We used a machine-learned model to estimate what the named method would give for every value below; these are not calculations or measurements. Some random noise has been added.

What does ML-predicted HSE06 give for the pairing energy (neutral defects, energy released on pairing) of interstitial Hf next to interstitial Ni in zinc-blende SiGe (F-43m, an ordered alloy)? about 0.97 eV.
Going by ML-predicted r2SCAN, the segregation energy (dopant energy at the best interface site minus that inside the semiconductor) for Sb at a site normally held by Si at an interface site in the CuAl (relaxed from COD 9017528)/SiGe(110) stack (remark: an idealized interface) should be -1.2 eV.
ML-predicted HSE06 puts the binding energy E_b (neutral pair from neutral constituents, positive = bound) for Pd_i-Mg_Zn in wurtzite zinc oxide (P63mc) at 1.0 eV.
Here the dopant segregation energy (best interface site relative to the semiconductor interior, negative if the interface is preferred) for Ge at a site normally held by Si placed at the In-on-Si(110) interface (remark: an idealized interface) is given by ML-predicted r2SCAN as -0.1 eV.
At the ML-predicted HSE06 level, the total complex binding energy (summed formation energies of the neutral constituents minus that of the neutral cluster) for a cluster of two Be and one Sn substituted next to a vacancy in Si is 4.1 eV.
With ML-predicted HSE06, the E$_{bind}$ (neutral defects, > 0 is attractive) for a defect pair of platinum substituting for silicon and calcium substituting for silicon in zincblende SiGe (F$\bar{4}$3m, chemically ordered alloy) is 0.9 eV.
The ML-predicted r2SCAN+rVV10 prediction for the work of separation after relaxation of CuPd(110) bonded to La2SiO5(-101) (X1 oxyorthosilicate type) with Cl at 3/4 monolayer coverage in between (remark: this method failed a lab check: a work of adhesion's change between two substrates) is 1.0 J/m^2.
For reference, the ML-predicted r2SCAN work of separation (relaxed separated slabs minus the joined interface, per unit area, with the impurity on its preferred side) for an interface holding 2.7e14 atoms/cm² of C between Pb(111) and MgO(110) (rock salt type) (remark: not checked against measurements) is 0.69 J/m^2.
